Values estimated by a neural network for known or invented materials (not simulated directly)

Fm-3m SrCl2(111) on Pnma Ni2Ge(101), fit 3 was studied in ML-r2SCAN+rVV10 (remark: this method failed a lab check), where its ideal work of separation (W_sep) equals 0.54 J/m².

Within ML-r2SCAN+rVV10, the calcium bromide (110)/disilicon dinitride oxide (100) interface, fit 4 (remark: this method failed a lab check) is found to have an ideal work of separation (W_sep) of 1.80 J/m².

Within ML-r2SCAN+rVV10, the potassium iodide (100)/MgPdF6(01-12) interface (remark: this method failed a lab check) is found to have an ideal work of separation (W_sep) of 0.39 J/m².

Within ML-r2SCAN+rVV10, the gallium(111)/mercuric fluoride (110) interface (remark: this method failed a lab check) is found to have an ideal work of separation (W_sep) of 2.20 J/m².

the indium(110)/YNi4(001) (P4/mbm) interface was studied in ML-r2SCAN+rVV10 (remark: this method failed a lab check), where its ideal work of separation (W_sep) equals 2.99 J/m².

Within ML-r2SCAN+rVV10, Fm-3m PbSe(100) on P-3m1 PtTe2(0001) (remark: this method failed a lab check) is found to have an ideal work of separation (W_sep) of 0.47 J/m².

Within ML-r2SCAN+rVV10, the Pm(0001)/Ba4As2O(001) interface (remark: this method failed a lab check) is found to have an ideal work of separation (W_sep) of 0.95 J/m².

Within ML-r2SCAN+rVV10, the tantalum pentoxide (100)/Hf2Ge(112) interface (remark: this method failed a lab check) is found to have an ideal work of separation (W_sep) of 2.55 J/m².